Machine-learning estimates, not calculations

{"compound": "Co2MnGa (110) (Fm-3m) on Bi2MgO6 (110) (P4_2/mnm)", "method": "ML-predicted r2SCAN+rVV10", "remark": "this method failed a lab check: work of separation", "work of separation [J/m²]": 4.35}
{"compound": "LuS (100) (Fm-3m) on SrRuO3 (010) (Pnma)", "method": "ML-predicted r2SCAN+rVV10", "work of separation [J/m²]": 4.84}
{"compound": "Pt3Sn(111) on LaGaO3(100) (orthorhombic perovskite structure)", "method": "ML-predicted r2SCAN+rVV10", "remark": "this method failed a lab check: a work of adhesion's change between two substrates", "work of separation [J/m²]": 1.21}
{"compound": "Fm-3m La(100) on Cmcm TiSi2(010)", "method": "ML-predicted r2SCAN+rVV10", "work of separation [J/m²]": 2.79}